At room temperature the ML-estimated Debye temperature of BaRuAsO is approximately 288 kelvins.

Recall: the ML-estimated effective mass of electrons of K₃Na₆Gd₂Br₁₅ is 19.1 m₀.

entry: lanthanum digermanide | ML-estimated bulk modulus K | 84 GPa

Working with In₀.₆Ag₀.₈Ge₀.₄Se₂? Remember its ML-estimated E_g is 1.51 electron volts.